Estimated by a model fitted to DFT

We ran ML-r²SCAN+rVV10 on the monoclinic NbSb2(20-1)/cubic Sr3SnO(100) interface and found that its W_sep is 1.63 J/m2.

We ran ML-r²SCAN+rVV10 on Ba(110) on A-type sesquioxide-structured La2O3(0001) (remark: this method failed a lab check: a work of adhesion's change between two substrates) and found that its W_sep is 0.77 J/m2.

We ran ML-r²SCAN+rVV10 on Re(0001) on orthorhombic perovskite-structured CaTiO3(001) (remark: this method failed a lab check: a work of adhesion's change between two substrates) and found that its W_sep is 1.56 J/m2.

We ran ML-r²SCAN+rVV10 on the orthorhombic BeSiN2(100)/hexagonal CdSe(10-10) interface and found that its W_sep is 1.34 J/m2.